Neural-network predictions for known or invented materials (not calculations):

monoclinic Mg4AlGe (P21/m) by ML-r²SCAN => Fermi velocity v_F (rms) 7.77 ×10⁵ m/s
orthorhombic La3Ni4Ge4 (Immm) by ML-r²SCAN => Fermi velocity v_F (rms) 3.18 ×10⁵ m/s
orthorhombic Co14Al (Cmmm) by ML-r²SCAN => Fermi velocity v_F (rms) 4.26 ×10⁵ m/s
tetragonal YRu2Si2C (P4/mmm) by ML-r²SCAN => Fermi velocity v_F (rms) 4.99 ×10⁵ m/s
ScRuIrAl (F-43m) by ML-r²SCAN => Fermi velocity v_F (rms) 5.38 ×10⁵ m/s
orthorhombic La2Ru5B4 (Fmmm) by ML-r²SCAN => Fermi velocity v_F (rms) 2.89 ×10⁵ m/s
tetragonal Pr5Ge2Bi (I4/mcm) by ML-r²SCAN => Fermi velocity v_F (rms) 2.33 ×10⁵ m/s
orthorhombic Rb4Cu7Se7 (C2221) by ML-r2SCAN+rVV10 => Fermi velocity v_F (rms) 2.26 ×10⁵ m/s
CaPt5Sb2 (Immm) by ML-r²SCAN => Fermi velocity v_F (rms) 3.98 ×10⁵ m/s
Y2Mg3Ru (R-3m) by ML-r²SCAN => Fermi velocity v_F (rms) 4.56 ×10⁵ m/s
hexagonal Zr6Si2P (P-62m) by ML-r²SCAN => Fermi velocity v_F (rms) 3.88 ×10⁵ m/s
monoclinic TiW6Te6 (C2) by ML-r2SCAN+rVV10 => Fermi velocity v_F (rms) 2.27 ×10⁵ m/s